Rough figures, taken from calculations and perturbed at random

approximate HSE06 gives the Sr_Hf substitutional defect paired with Sc substituting for Hf at nearest-neighbour distance in HfO2 (Pca21) an energy of the 0/-1 transition below the conduction band bottom of 4.82 eV.
approximate HSE06 predicts that N on the O site paired with Si at an Al site in θ-Al2O3 has a +2/+1 thermodynamic level below the CBM of 6.04 eV.